A fitted model's guesses for known or invented materials (not calculations).

ML-r²SCAN run on AlBaNaO3 (space group No. 15), at a temperature of 300 K finished: κ_lat without phonon-isotope scattering = 3.00 W/(m K)
ML-r²SCAN+rVV10 with HSE06 band edges run on BiCuO2 (space group No. 11), Pd substitutional on Cu (remark: further charges may be stable) finished: charge-state transition level (+/0) referenced to the VBM = 0.80 eV